# Machine-learning estimates for known or invented materials

| Crystal | Symmetry | Case | Method | Remark | Result |
|---|---|---|---|---|---|
| Al$_{2}$CaF$_{8}$ (101) surface | C2/m | from the bulk band edges | ML-r2SCAN | - | ionisation energy 9.91 eV |
| CoNi2Mg4 | C2/m | - | ML-r2SCAN | - | bulk modulus B 77 GPa |
| Pd$_{3}$Pt electrode on a-SiO$_{2}$ | - | - | ML-r2SCAN | a learned potential made the glass | rigid work of separation 0.44 J/m² |
| Be(0001)/In$_{2}$O$_{3}$(110) (bixbyite type) interface | - | - | ML-r2SCAN+rVV10 | this method failed a lab check | interfacial work of separation 1.92 J/m² |
| WNi4 on CdTe(110) | - | - | ML-r2SCAN with HSE06 band edges | this method failed a lab check | Schottky barrier Φ$_{n}$ 0.02 eV |
| BaCd7Cu2P12 | P-6m2 | - | ML-r2SCAN | - | isotopically pure average lattice thermal conductivity at 300 K (r2SCAN, BTE) 1.56 W m⁻¹ K⁻¹ |
| LaGaO$_{3}$–NaSb$_{0.25}$Nb$_{0.75}$O$_{3}$ heterointerface, coherently strained to (001)-oriented YSc$_{0.25}$In$_{0.75}$O$_{3}$ | - | - | an ML model of a dielectric-dependent hybrid + spin-orbit coupling | this method failed a lab check | barrier height for holes going from the first layer to the second layer 0.02 eV |
| Rh$_{2}$FeGa$_{3}$Br$_{6}$Cl$_{12}$ | P$\bar{6}$m2 | - | ML-r2SCAN and r2SCAN+rVV10 | - | static relative permittivity 5.68 |
| FeCo$_{2}$Ge (331) surface | Fm$\bar{3}$m | - | ML-RPBE | - | ΔE$_{ads}$(COOH) at the RPBE level -0.83 eV |
| amorphous S54V46 oxynitride with 11% N | - | - | ML-r2SCAN | a learned potential made the glass | E$_{form}$ -2.08 eV/atom |
| amorphous Ta66Ti34 oxide | - | - | ML-r2SCAN with HSE06's shift | a learned potential made the glass; this method failed a lab check | predicted optical band gap E$_{g}$ from the Tauc plot 4.33 eV |
| β-Ga$_{1.75}$In$_{0.25}$O$_{3}$–β-AlGaO$_{3}$ heterointerface, coherently strained to (001)-oriented β-Al$_{1.5}$In$_{0.25}$Ga$_{0.25}$O$_{3}$ | - | - | an ML model of a dielectric-dependent hybrid + spin-orbit coupling | this method failed a lab check | barrier height for electrons going from the first layer to the second layer 1.17 eV |